ML-HSE06 predicts that the point defect V_S in monoclinic Cs2Pu2ZrS6 (space group #12) (remark: further charges may be stable) has a (0/1−) level relative to the valence band maximum of 2.12 eV.
ML-HSE06 gives the point defect C_H in triclinic C30H34 (space group #2) (remark: further charges may be stable) a (0/1−) level relative to the valence band maximum of 2.98 eV.